Estimated by a model fitted to DFT

ML-predicted r2SCAN+rVV10 run on hexagonal TiB2(10-11) on top of cubic BaS(100) (remark: this method failed a lab check: work of separation) finished: work of separation = 0.86 J/m2
ML-predicted r2SCAN+rVV10 run on fcc Rh(110) on top of trigonal Sc2C(0001) finished: work of separation = 4.29 J/m2
ML-predicted r2SCAN+rVV10 run on orthorhombic Co2Si(101) on top of fcc Ag(110) finished: work of separation = 2.7 J/m2
ML-predicted r2SCAN+rVV10 run on LiTaO3(11−20)–Pt(111) interface (remark: this method failed a lab check: a work of adhesion's change between two substrates) finished: work of separation = 1.33 J/m2
ML-predicted r2SCAN+rVV10 run on antifluorite K2S(111) on top of rhombohedral RbIO3(11-20) finished: work of separation = 0.29 J/m2
ML-predicted r2SCAN+rVV10 run on zircon-type CaCrO4(101) on top of rhombohedral GeTe(11-20) finished: work of separation = 0.35 J/m2
ML-predicted r2SCAN+rVV10 run on orthorhombic AuSn4(001) on top of Cu3Au-type PaIr3(111) finished: work of separation = 2.88 J/m2
ML-predicted r2SCAN+rVV10 run on Pm-3m TbZn(100) on P-4m2 Ga2AsP(100) [zincblende (110)] (remark: this method failed a lab check: work of separation) finished: work of separation = 2.35 J/m2
ML-predicted r2SCAN+rVV10 run on orthorhombic Ir2Si(100) on top of orthorhombic CoB(210) finished: work of separation = 4.42 J/m2
ML-predicted r2SCAN+rVV10 run on I4/m Nb5Se4(100) on C2/c Ta2O5(111) (remark: this method failed a lab check: work of separation) finished: work of separation = 0.44 J/m2
ML-predicted r2SCAN+rVV10 run on tetragonal Cr5B3(112) on top of rhombohedral KSmS2(10-14) (remark: this method failed a lab check: work of separation) finished: work of separation = 1.72 J/m2
ML-predicted r2SCAN+rVV10 run on hexagonal ZrB2(11-20) on top of orthorhombic Pd2B(101) finished: work of separation = 3.47 J/m2
ML-predicted r2SCAN+rVV10 run on Ti5Si3(10−10)–Pd(111) interface (remark: this method has passed no lab check, and failed one on pairs that react) finished: work of separation = 4.81 J/m2
ML-predicted r2SCAN+rVV10 run on C40 TaGe2(10-10) on top of tetragonal AlInAs2(112) [zincblende (110)] (remark: this method failed a lab check: work of separation) finished: work of separation = 1.46 J/m2
ML-predicted r2SCAN+rVV10 run on Fd-3m SrPd2(111) on R-3m AgScO2(0001) (remark: this method failed a lab check: work of separation) finished: work of separation = 3.35 J/m2
ML-predicted r2SCAN+rVV10 run on Pm-3m ZrIr3(111) on Fm-3m Ba2MgWO6(111) (remark: this method failed a lab check: work of separation) finished: work of separation = 1.8 J/m2